Na2LiTaS4 (P-42m); ML-r2SCAN+rVV10; hole DOS mass mdh 4.9 m_0
Al4FeCu3O9 (C2/m); ML-r2SCAN+U; saturation magnetic polarisation Js 0.001 T
Ru2TiO6 (P-421m); ML-r2SCAN; absorptive part ε2 of the complex permittivity for 633 nm light 8.4
CsLiCeCl6 (P2); ML-r2SCAN+rVV10; electron density-of-states effective mass 38 m_0
Sr4Ti3VB8O24 (R-3c); ML-r2SCAN+rVV10; E(lowest non-FM order) − E(FM) 0 meV per magnetic atom
Al2NiSc2 (C2/m); ML-r2SCAN; absorption cross section per unit volume of a small sphere in water from 400 to 700 nm 19.7 μm²/μm³
CsRbTiF6 (Pbcm); ML-r2SCAN; mass density 3.76 g/cm^3
Co7Sn2In (P2/m); ML-r2SCAN; net magnetization 1.139 μ_B/atom